Estimated by a model fitted to DFT

wurtzite-stannite Cu₂CdSiS₄(110)/hexagonal MnTe(101̄2) | estimated r²SCAN+rVV10 | work of separation 0.5 J/m²
Re(0001) on MoB(110) (α-MoB structure) | estimated r²SCAN+rVV10 (remark: this method has passed no lab check, and failed one on pairs that react) | work of separation 4.59 J/m²
cubic NiAl(110)/trigonal Ag₂BaS₂(101̄1) | estimated r²SCAN+rVV10 (remark: this method failed a lab check: work of separation) | work of separation 1.02 J/m²
orthorhombic Ir₂Si(100)/hexagonal MoC(101̄1) | estimated r²SCAN+rVV10 | work of separation 5.13 J/m²
B2 NdCd(100)/body-centered cubic Na(100) | estimated r²SCAN+rVV10 | work of separation 0.82 J/m²
rhombohedral InF₃(011̄2)/cubic Xe(111) | estimated r²SCAN+rVV10 | work of separation 0.21 J/m²
hcp Er(0001)/tetragonal TbPO₄(100) | estimated r²SCAN+rVV10 (remark: this method failed a lab check: work of separation) | work of separation 1.76 J/m²
cubic ZrC(100)/trirutile-type MgTa₂O₆(100) | estimated r²SCAN+rVV10 (remark: this method failed a lab check: work of separation) | work of separation 0.76 J/m²
trigonal CaMg₂Sb₂(0001)/orthorhombic PtO₂(100) | estimated r²SCAN+rVV10 | work of separation 2.61 J/m²
film of Sc(0001) on Fe2P-structured Pd₂Si(101̄1) | estimated r²SCAN+rVV10 (remark: this method has passed no lab check, and failed one on pairs that react) | work of separation 3.68 J/m²
Pm-3n V3Ge(100) on Fm-3m SrO(100) | estimated r²SCAN+rVV10 (remark: this method failed a lab check: work of separation) | work of separation 1.33 J/m²
tetragonal AgAlSe₂(110)/trigonal MgBe₂N₂(101̄1) | estimated r²SCAN+rVV10 | work of separation 0.46 J/m²
trigonal SnSe₂(0001)/tetragonal SnO₂(100) | estimated r²SCAN+rVV10 | work of separation 0.29 J/m²
bcc Cr(100)/face-centered cubic Au(110) | estimated r²SCAN+rVV10 | work of separation 3.6 J/m²
rhombohedral HgIn(011̄2)/hexagonal Pm(0001) | estimated r²SCAN+rVV10 | work of separation 2.16 J/m²
face-centered cubic Al(111)/cubic CsH(100) | estimated r²SCAN+rVV10 (remark: this method failed a lab check: work of separation) | work of separation 0.45 J/m²